Estimates, from a fitted model

Columns: ML-estimated formation enthalpy [eV/atom]; ML-estimated highest zone-centre phonon frequency [cm⁻¹]; ML-estimated Vickers hardness H_V [GPa]
SmMn2: -0.07 242 4.13
ErAsSe3: -1.08 246 1.81
ErSi6: -0.16 472 7.5
HoRhO3: -2.51 645 13.0
GeNiO3: -1.72 744 9.3
Y2Co: -0.16 183 2.57
CaNiW2O8: -2.35 927 6.4
Ir5Pb3: 0.10 203 4.90
Cs3LaCeBr3Cl6: -2.46 251 0.90
Mg2Ga11: -0.07 263 3.41
MgH2TeO5: -1.63 2365 4.60
BaCsF3: -3.64 265 0.90
Sn3Pd7 (#12): -0.57 210 4.04
Ba2Pd: -0.44 115 1.02
MgN5.52O0.48: 0.00 2288 2.21
GeTe2IrRh: -0.41 270 5.3